# Values estimated by a neural network for possibly hypothetical materials

ML-r2SCAN+rVV10 predicts that Hf0.88P0.12Ox glass (remark: a learned potential made the glass) has a material density of 8.5 g/cm³.

ML-r2SCAN on a learned potential's paths predicts that O migration by the vacancy mechanism in HfSn2O4 (P3121) (charge: -2, path: the easiest) has a barrier height for migration of 0.7 eV.

ML-HSE06 + SOC predicts that the AlSb0.125As0.875/Zn0.8125Cd0.125Mg0.0625S0.125Se0.875 heterojunction on GaAs(001) (remark: this method failed a lab check) has a band offset CBM(Zn0.8125Cd0.125Mg0.0625S0.125Se0.875) − CBM(AlAs0.875Sb0.125) of -0.2 eV.

ML-r2SCAN+rVV10 with HSE06 band edges gives the Cu3Au(111)/orthorhombic perovskite-structured NaTaO3(010) interface a barrier height Φ_Bn of 0.7 eV.